Approximate values: calculated results with some random noise added.

For AlSb (110) on Gd$_3$NbO$_7$ (100) (remark: 4f levels left out), approximate r2SCAN+rVV10 with HSE06 band edges gives the conduction offset (film less substrate) as 0.86 eV.
Note on AlInP$_2$ (100) [zincblende (110)] on BaHBr (101): conduction offset (film less substrate) with approximate r2SCAN+rVV10 with HSE06 band edges is about 0.44 eV.
The conduction offset (film less substrate) for Sb$_2$Se$_3$ (100) on BaSrTi$_2$O$_6$ (110) [perovskite (100)], according to approximate r2SCAN+rVV10 with HSE06 band edges, is about -0.57 eV.
For Ca$_4$Bi$_2$O (001) on GeAsSe (001), the conduction offset (film less substrate) at the approximate r2SCAN+rVV10 with HSE06 band edges level of theory is about 0.83 eV.
Approximate r2SCAN+rVV10 with HSE06 band edges predicts the conduction offset (film less substrate) for TiP$_2$S$_6$ (100) on BeAl$_2$O$_4$ (101) to be about -3.77 eV.
The approximate r2SCAN+rVV10 with HSE06 band edges functional places the conduction offset (film less substrate) for HgCdTe$_2$ (001) [zincblende (100)] on Ba$_2$PCl (10$\bar{1}$4) at -1.27 eV.
With exchange and correlation described by approximate r2SCAN+rVV10 with HSE06 band edges, the conduction offset (film less substrate) for RbI (100) on Bi$_2$Te$_3$ (0001) is about 3.9 eV.
Here the conduction offset (film less substrate) for Bi$_2$Te$_3$ (0001) on TiO$_2$ (100) (P4$_2$/mnm) is given by approximate r2SCAN+rVV10 with HSE06 band edges as about -0.3 eV.
The table lists the approximate r2SCAN+rVV10 with HSE06 band edges conduction offset (film less substrate) for LaYO$_3$ (110) on MgMoN$_2$ (10$\bar{1}$0) as 0.8 eV.
With exchange and correlation described by approximate r2SCAN+rVV10 with HSE06 band edges, the conduction offset (film less substrate) for CaGeN$_2$ (110) on TeO$_2$ (110) is 1.50 eV.
For cubic La$_2$O$_3$ (110) on rhombohedral BaTiO$_3$ (11$\bar{2}$0), the conduction offset (film less substrate) at the approximate r2SCAN+rVV10 with HSE06 band edges level of theory is about 1.47 eV.
Result for Rb$_2$Se (110) on Ga$_2$AsP (100) [zincblende (110)], approximate r2SCAN+rVV10 with HSE06 band edges level, conduction offset (film less substrate): -0.2 eV.
If approximate r2SCAN+rVV10 with HSE06 band edges is used for Pnma BaCO3(101) on Cmc21 SrBi2Ta2O9(100), the resulting conduction offset (film less substrate) is 2.8 eV.
For Sb$_2$TeSe$_2$ (0001) on hexagonal CdS (0001)A, we find the approximate r2SCAN+rVV10 with HSE06 band edges conduction offset (film less substrate) to be about -1.3 eV.
The approximate r2SCAN+rVV10 with HSE06 band edges value of the conduction offset (film less substrate) for BaSb$_2$O$_6$ (11$\bar{2}$0) on AlInAs$_2$ (001) [zincblende (100)] is -0.52 eV.
For the conduction offset (film less substrate) for PdF$_4$ (010) on monoclinic ZrO$_2$ (110), the approximate r2SCAN+rVV10 with HSE06 band edges value is -3.1 eV.
Our approximate r2SCAN+rVV10 with HSE06 band edges estimate of the conduction offset (film less substrate) for Sr$_3$Sn$_2$O$_7$ (100) on SiGe (110) is about -0.28 eV.
The approximate r2SCAN+rVV10 with HSE06 band edges prediction for the conduction offset (film less substrate) of P42/nmc ZrO2(001) on I-42m Cu2ZnSiTe4(001) is 0.92 eV.
